crystal	symmetry	system	method	remark	result
Yb₃Si₅(101̄0) on BaAl₂Te₄(100)	-	-	ML-r²SCAN+rVV10 with HSE06 band edges	this method failed a lab check	Schottky barrier height for electrons 0.31 eV
Nb	Im-3m	dilute Mn solute	ML-DFT-r2SCAN	-	heat of solution ΔH_sol from the pure element 0.19 eV